A fitted model's guesses for known or invented materials (not first-principles results).

Task: estimate the ML-r²SCAN with HSE06 band edges result for an oxygen vacancy defect (VO) in Nd<sub>2</sub>W<sub>3</sub>O<sub>12</sub> (neodymium(III) tungstate) (#15) (at the defect's most favorable μ limit) (remark: further charges may be stable).
Answer: defect formation energy E^f for a mid-gap Fermi level 0.93 eV

Task: estimate the ML model of the study of adsorption in HSE06 (starting from r²SCAN's structures) result for the (001) surface of Li3ZrAl4PdRh (P1).
Answer: energy of sulfur adsorption with the Heyd–Scuseria–Ernzerhof (HSE06) functional -2.57 eV